an ML model of a dielectric-dependent hybrid + SOC gives the BiAlxSc1−xO3 (x = 0.5)/Ba0.5Ca0.5Hf0.25Ti0.75O3 heterojunction on a (001) SrTiO3 substrate (remark: this method failed a lab check) a band offset VBM(first layer) − VBM(second layer) of 0.94 eV.
ML-r²SCAN+rVV10 predicts that monoclinic Ba3Th2ZrP6 (#12) has an electron effective mass m* of 0.248 m_0.
ML-DFT-r2SCAN predicts that cubic Mn2AlOs6Pt4W4 (#216) has a B0 of 294 GPa.
ML-DFT-r2SCAN predicts that trigonal Pr2ZrN2F4 (#164) has a static k value of 23.7.
ML-r²SCAN+rVV10 gives melt-quenched amorphous 73.4GeO2–26.6Y2O3 (mol%) (remark: a learned potential made the glass) a modulus of elasticity of 90 GPa.
ML-r²SCAN+rVV10 predicts that the (100) face of monoclinic Th2As14Se21S5 (#8) (from the bulk band edges) has an ionization potential (IP) of 5.32 eV.
ML-r²SCAN+rVV10 gives melt-quenched amorphous 54.3SiO2–15.6Al2O3–17.3WO3–12.7MgO (mol%) (remark: a learned potential made the glass) a modulus of elasticity of 68 GPa.
an ML model of a dielectric-dependent hybrid + SOC predicts that the potassium niobate/Sr0.5Pb0.5Hf0.5Ti0.5O3 heterojunction on a (001) SrZrO3 substrate (remark: this method failed a lab check) has a band offset CBM(second layer) − CBM(first layer) of 1.26 eV.
ML-r²SCAN+rVV10 with HSE06 band edges predicts that monolayer SnS on Cu(111) (remark: this method failed a lab check) has an electron Schottky barrier of 0.90 eV.
ML-DFT-r2SCAN gives Ca3Al2Ge3O12 garnet an effective mass of a hole (m*h) of 6.2 m_0.
ML-r²SCAN+rVV10, quasi-harmonic to first order gives Ca2Zr4Sc3As3 (P42/n) a mean linear thermal expansion coefficient at 300 K from r2SCAN of 10.2 ppm/°C.
ML-DFT-r2SCAN gives a neutral In vacancy in HfSc7In2Bi10 (P-31m) (In-rich) an energy of formation of 0.32 eV.